Machine-learning estimates, not calculations

Task: estimate the ML-predicted r2SCAN+rVV10 result for P63/mmc MnSb(10-10) on Im-3m Li(111).
Answer: work of separation 1.81 J/m²

Task: estimate the ML-predicted r2SCAN+rVV10 result for La (111) on an α-MoB-type MoB (110) substrate (remark: this method has passed no lab check, and failed one on pairs that react).
Answer: work of separation 3.06 J/m²

Task: estimate the ML-predicted r2SCAN+rVV10 result for a Lu (0001)/PrH2 (111) junction.
Answer: work of separation 1.81 J/m²

Q: What does ML-predicted r2SCAN+rVV10 give for Fm-3m SnTe(100) on P-3m1 SnSe2(0001)?
A: The work of separation is 0.33 J/m².

Q: What does ML-predicted r2SCAN+rVV10 give for a bcc W (110)/Al (100) junction?
A: The work of separation is 4.36 J/m².

Q: What does ML-predicted r2SCAN+rVV10 give for Ag (111) on an orthorhombic perovskite-type LaInO3 (100) substrate (remark: this method failed a lab check: a work of adhesion's change between two substrates)?
A: The work of separation is 0.95 J/m².

Q: What does ML-predicted r2SCAN+rVV10 give for a ZrSiS (001)/IrF3 (10-14) junction (remark: this method failed a lab check: work of separation)?
A: The work of separation is 1.53 J/m².

Q: What does ML-predicted r2SCAN+rVV10 give for Mg (0001) on a fluorite-type CoSi2 (110) substrate (remark: this method has passed no lab check, and failed one on pairs that react)?
A: The work of separation is 2.19 J/m².

Task: estimate the ML-predicted r2SCAN+rVV10 result for a FePt (001)/CdSnAs2 (100) junction (remark: this method failed a lab check: work of separation).
Answer: work of separation 2.32 J/m²

Task: estimate the ML-predicted r2SCAN+rVV10 result for a Pt (110)/Ag2O (100) junction (remark: this method failed a lab check: work of separation).
Answer: work of separation 2.81 J/m²

Q: What does ML-predicted r2SCAN+rVV10 give for a Ni3Sn4 (100)/Co2MnAl (100) junction?
A: The work of separation is 3.57 J/m².

Task: estimate the ML-predicted r2SCAN+rVV10 result for a TiW (110) [bcc (110)]/HgI2 (001) junction (remark: this method failed a lab check: work of separation).
Answer: work of separation 1.88 J/m²

Q: What does ML-predicted r2SCAN+rVV10 give for an InP (100)/BiSe2 (100) junction?
A: The work of separation is 1.63 J/m².

Task: estimate the ML-predicted r2SCAN+rVV10 result for a Ti2C (100)/V3B4 (001) junction.
Answer: work of separation 6.23 J/m²

Q: What does ML-predicted r2SCAN+rVV10 give for P4/mmm MnGa(001) on P63/mmc Lu(10-10)?
A: The work of separation is 3.34 J/m².

Task: estimate the ML-predicted r2SCAN+rVV10 result for a β-W (110)/SrTl (100) junction.
Answer: work of separation 2.75 J/m²

Q: What does ML-predicted r2SCAN+rVV10 give for a TaSi2 (10-10)/Sc2Te3 (001) junction (remark: this method failed a lab check: work of separation)?
A: The work of separation is 1.34 J/m².

Q: What does ML-predicted r2SCAN+rVV10 give for a VTc (110)/Li (111) junction?
A: The work of separation is 2.26 J/m².

Task: estimate the ML-predicted r2SCAN+rVV10 result for P63/mmc K3Bi(0001) on R-3 MnTiO3(0001).
Answer: work of separation 0.97 J/m²

Q: What does ML-predicted r2SCAN+rVV10 give for P63/mmc Er(0001) on Pm-3m HoHg(110)?
A: The work of separation is 2.34 J/m².

Task: estimate the ML-predicted r2SCAN+rVV10 result for Cu3Au (111) on a scheelite-type SrMoO4 (001) substrate (remark: this method failed a lab check: a work of adhesion's change between two substrates).
Answer: work of separation 0.59 J/m²

Q: What does ML-predicted r2SCAN+rVV10 give for a Rh (111)/NbTe4 (111) junction?
A: The work of separation is 2.44 J/m².

Q: What does ML-predicted r2SCAN+rVV10 give for a CuBS2 (103)/Ba4As2O (101) junction?
A: The work of separation is 1.19 J/m².

Q: What does ML-predicted r2SCAN+rVV10 give for Cmcm YGe(010) on R-3m PdCoO2(01-12)?
A: The work of separation is 2.61 J/m².

Q: What does ML-predicted r2SCAN+rVV10 give for a SrPd2 (100)/MgAl2O4 (100) junction (remark: this method failed a lab check: work of separation)?
A: The work of separation is 2.12 J/m².

Q: What does ML-predicted r2SCAN+rVV10 give for Pm-3m NiAl(110) on Fm-3m PrH2(111)?
A: The work of separation is 1.68 J/m².

Task: estimate the ML-predicted r2SCAN+rVV10 result for P6/mmm NbAu2(11-20) on Fd-3m HfW2(100).
Answer: work of separation 4.91 J/m²

Task: estimate the ML-predicted r2SCAN+rVV10 result for a PtGe (011)/Sb2Te2Se (0001) junction (remark: this method failed a lab check: work of separation).
Answer: work of separation 0.42 J/m²

Task: estimate the ML-predicted r2SCAN+rVV10 result for an YB4 (100)/TiSe2 (0001) junction.
Answer: work of separation 1.28 J/m²

Task: estimate the ML-predicted r2SCAN+rVV10 result for a Nd (0001)/Pd2B (110) junction.
Answer: work of separation 3 J/m²

Q: What does ML-predicted r2SCAN+rVV10 give for a Ti2O (0001)/B13C2 (0001) junction?
A: The work of separation is 6.08 J/m².

Task: estimate the ML-predicted r2SCAN+rVV10 result for an AuSn (10-11)/Sc2Si2O7 (010) junction (remark: this method failed a lab check: work of separation).
Answer: work of separation 0.91 J/m²